Machine-learning estimates for possibly hypothetical materials

* TaPt3 on CdSe(0001): ML-r2SCAN meta-GGA interfacial energy γ 1.24 J m-2
* SrB2Se4 in P2_1/c: ML-r2SCAN meta-GGA G 23.1 GPa
* In0.0625Al0.9375As0.5625Sb0.4375/Al0.625Ga0.375As0.8125P0.1875 on GaAs(001): ML-HSE06 with spin–orbit coupling (remark: this method failed a lab check) band offset CBM(Al0.625Ga0.375As0.8125P0.1875) − CBM(In0.0625Al0.9375As0.5625Sb0.4375) 0.15 eV
* Li6WN4 in P42/nmc: ML-HSE06 hybrid DFT estimated bandgap energy 4.31 eV